Crystal & Space group & System & Theory & Remark & Result \\
\hline
CdS0.125Te0.875/GaSb interface, pseudomorphic on In0.3125Ga0.6875Sb(001) & - & - & ML-HSE06 with spin–orbit coupling & this method failed a lab check & hole barrier from CdS0.125Te0.875 into GaSb -0.74 eV \\
Pb2P2Se6 (lead hexaselenohypodiphosphate) & R-3 & (10-14) facet, from the bulk band edges & ML-r2SCAN & - & ionisation energy 5.66 eV \\
Ba3Zr2O6 & I4/mmm & - & ML-r2SCAN & - & bulk modulus B 106 GPa \\
TaFeS4 homobilayer & - & - & ML-r²SCAN+rVV10 & this method failed a lab check & separation work 0.339 J/m2 \\
AlAs0.8125P0.1875/In0.875Ga0.125P on Ge(001) & - & - & ML-HSE06 with spin–orbit coupling & this method failed a lab check & electron barrier from AlAs0.8125P0.1875 into In0.875Ga0.125P -0.15 eV \\
melt-quenched amorphous Si0.57Ca0.34P0.09O1.7 & - & - & ML-r2SCAN & a learned potential made the glass & static dielectric constant 6.88 \\
Al2GaAs3(114) & I-4m2 & from the bulk band edges & ML-HSE06 & - & ionisation energy 5.62 eV \\
orthorhombic RuB2(001)/orthorhombic PdP2O6(210) & - & - & ML-r²SCAN+rVV10 with HSE06 band edges & this method failed a lab check & n-type Schottky barrier 2.58 eV \\